Estimated by a model fitted to DFT

- YSi2(001) [I4_1/amd]/YAg(110) [Pm-3m]: ML-predicted r2SCAN+rVV10 interface separation energy 2.34 J m-2
- Ti4O5(100) [I4/m]/RbCaF3(100) [Pm-3m]: ML-predicted r2SCAN+rVV10 (remark: this method failed a lab check: work of separation) interface separation energy 0.98 J m-2
- YH2(111) [Fm-3m]/Lu(0001) [P6_3/mmc]: ML-predicted r2SCAN+rVV10 interface separation energy 2.19 J m-2
- K2SnCl6(100) [Fm-3m]/Zr3GeO8(001) [I-42m]: ML-predicted r2SCAN+rVV10 interface separation energy 0.31 J m-2
- Ni3Ge(100) [Pm-3m]/CdAs2O6(10-10) [P-31m]: ML-predicted r2SCAN+rVV10 (remark: this method failed a lab check: work of separation) interface separation energy 3.24 J m-2
- In(110) [I4/mmm]/PaIr3(110) [Pm-3m]: ML-predicted r2SCAN+rVV10 interface separation energy 3.75 J m-2
- Pbcn V2C(010) on P-6m2 TaN(11-20): ML-predicted r2SCAN+rVV10 interface separation energy 5.22 J m-2
- Ag(110) [Fm-3m]/Y3Ge5(010) [Fdd2]: ML-predicted r2SCAN+rVV10 interface separation energy 1.68 J m-2
- Pnma Ru2Si(001) on I4/mcm Ir3Si(001): ML-predicted r2SCAN+rVV10 interface separation energy 4.67 J m-2
- Fe2B(001) [I4/mcm]/SiO2(110) [I-42d]: ML-predicted r2SCAN+rVV10 (remark: this method failed a lab check: work of separation) interface separation energy 2.25 J m-2
- Nb5B6(010) [Cmmm]/FeNi3(100) [Pm-3m]: ML-predicted r2SCAN+rVV10 interface separation energy 4.86 J m-2
- YH2(110) [Fm-3m]/Co(100) [Fm-3m]: ML-predicted r2SCAN+rVV10 interface separation energy 2.13 J m-2